These calculated values have been blurred a little, so none is exact.

The approximate HSE06 result for the metastable transition level above valence band (+1/0) of a Ge atom occupying an Y lattice site neighboring a Hf atom occupying an Y lattice site (Ge_Y–Hf_Y) in cubic yttria (Ia-3) is 2.80 eV.
In this work, the metastable transition level above valence band (0/-1) for a Mg atom occupying a Hf lattice site neighboring a Li interstitial (Mg_Hf–Li_i) in monoclinic hafnia at the approximate HSE06 level is about 0.81 eV.
Question: For O on As's site next to interstitial H in zinc-blende GaAs (F-43m), what is the metastable transition level above valence band (+2/+1) in approximate r²SCAN? Answer: 0.3 eV.
In the approximate r²SCAN description of a S atom occupying a P lattice site neighboring a P vacancy (S_P–V_P) in indium phosphide (remark: the host may rearrange around S_P–v_P(0)), the metastable transition level above valence band (+1/0) is about 0.28 eV.
Approximate r²SCAN | a Ge atom occupying a La lattice site neighboring a Zr atom occupying a La lattice site (Ge_La–Zr_La) in hexagonal lanthana | metastable transition level above valence band (-1/-2) | about 3.2 eV
As for F on O's site next to Hf on Ge's site in alpha-quartz GeO2 (P3121) (remark: F_O–Hf_Ge(-1) has rearranged away from the named sites), the metastable transition level above valence band (0/-1) with approximate HSE06 comes out at 3.52 eV.
Based on approximate r²SCAN, the metastable transition level above valence band (+3/+2) for a N atom occupying an O lattice site neighboring a Ta atom occupying a Hf lattice site (N_O–Ta_Hf) in monoclinic hafnia is estimated at about 0.52 eV.
Within the approximate HSE06 approximation, the metastable transition level above valence band (+5/+4) for C on O's site next to C on O's site in beta-Ga2O3 (C2/m) (remark: C_O–C_O(+4) may not be converged; the host may rearrange around C_O–C_O(+4)) takes the value 0.6 eV.
Approximate PBE0 puts the metastable transition level above valence band (0/-1) for a Sr atom occupying a Hf lattice site neighboring a H interstitial (Sr_Hf–H_i) in monoclinic hafnia (P21/c) at 1.13 eV.
For a H interstitial (H_i) in gallium phosphide, the metastable transition level above valence band (+1/0) expected from approximate HSE06 is about 1.4 eV.
Approximate HSE06 puts the metastable transition level above valence band (-2/-3) for Mg on Hf's site next to N on O's site in HfO2 (Pca21) at 2.83 eV.
For the metastable transition level above valence band (+2/+1) for a F atom occupying an O lattice site neighboring a H interstitial (F_O–H_i) in hexagonal germania, the approximate r²SCAN value is about 3.11 eV.
For P on Si's site next to P on Si's site in HfSiO4 (I41/amd), the metastable transition level above valence band (0/-1) expected from approximate r²SCAN is 5.8 eV.
When a N atom occupying an O lattice site neighboring a Zn vacancy (N_O–V_Zn) in IGZO (P2/m, long-range-ordered alloy) (remark: the host may rearrange around N_O–v_Zn(+5); N_O–v_Zn(+5) may not be converged; N_O–v_Zn can rearrange into a lower defect) is treated with approximate r²SCAN, the metastable transition level above valence band (+5/+4) is 0.45 eV.
Approximate r²SCAN predicts the metastable transition level above valence band (0/-1) for a Ge atom occupying a Zr lattice site neighboring a Mg atom occupying a Zr lattice site (Ge_Zr–Mg_Zr) in monoclinic zirconium dioxide (P21/c) (remark: the host may rearrange around Ge_Zr–Mg_Zr(0)) to be 1.04 eV.
Note on a H interstitial (H_i) in quartz-type germania (remark: the host may rearrange around H_i(-1)): metastable transition level above valence band (0/-1) with approximate HSE06 is about 4.25 eV.
The metastable transition level above valence band (+2/+1) for Si on C's site next to interstitial F in 4H-SiC (P63mc), according to approximate r²SCAN, is -0.70 eV.
When a N atom occupying an O lattice site neighboring a Si atom occupying an Y lattice site (N_O–Si_Y) in cubic yttria (Ia-3) is treated with approximate r²SCAN, the metastable transition level above valence band (0/-1) is 4.39 eV.
